Output of a DFT surrogate.

When Rh2Si deposited on In2AsP(110) is calculated with ML-r2SCAN with HSE06 band edges (remark: this method failed a lab check), the electron barrier is -0.1 eV.
When Ta3Sn on H-terminated diamond(001) is calculated with ML-r2SCAN with HSE06 band edges (remark: this method failed a lab check), the electron barrier is 4.9 eV.
We ran ML-r2SCAN with HSE06 band edges on palladium ditelluride deposited on aluminum arsenide (001) (remark: this method failed a lab check) and found that its electron barrier is 1.0 eV.
We ran ML-r2SCAN with HSE06 band edges on Pt2Ga3 deposited on α-Ga2O3(11-20) (remark: this method failed a lab check) and found that its electron barrier is 0.7 eV.
When RhPb2 deposited on SiGe(110) is calculated with ML-r2SCAN with HSE06 band edges (remark: this method failed a lab check), the electron barrier is 0.8 eV.
We ran ML-r2SCAN with HSE06 band edges on HfGe deposited on β-Ga2O3(001) (remark: this method failed a lab check) and found that its electron barrier is 0.0 eV.
We ran ML-r2SCAN with HSE06 band edges on VRh3 deposited on aluminum nitride (0001) (remark: this method failed a lab check) and found that its electron barrier is 3.3 eV.
When tungsten disilicide deposited on β-Ga2O3(010) is calculated with ML-r2SCAN with HSE06 band edges (remark: this method failed a lab check), the electron barrier is 0.4 eV.
When ScIr2 deposited on germanium(001) is calculated with ML-r2SCAN with HSE06 band edges (remark: this method failed a lab check), the electron barrier is 0.4 eV.
When YIr deposited on H-terminated diamond(110) is calculated with ML-r2SCAN with HSE06 band edges (remark: this method failed a lab check), the electron barrier is 4.1 eV.
We ran ML-r2SCAN with HSE06 band edges on VPt on 6H-SiC(0001) (remark: this method failed a lab check) and found that its electron barrier is 1.5 eV.
When Pt3Sn deposited on germanium(111) is calculated with ML-r2SCAN with HSE06 band edges (remark: this method failed a lab check), the electron barrier is 0.7 eV.
When YCu5 deposited on diamond(110) is calculated with ML-r2SCAN with HSE06 band edges (remark: this method failed a lab check), the electron barrier is 4.2 eV.
We ran ML-r2SCAN with HSE06 band edges on LaSn3 on AlGaN2(0001) (remark: this method failed a lab check) and found that its electron barrier is 1.6 eV.
We ran ML-r2SCAN with HSE06 band edges on nickel diantimonide deposited on aluminum phosphide (001) (remark: this method failed a lab check) and found that its electron barrier is 0.9 eV.
We ran ML-r2SCAN with HSE06 band edges on Ni2In3 deposited on boron phosphide (001) (remark: this method failed a lab check) and found that its electron barrier is 1.3 eV.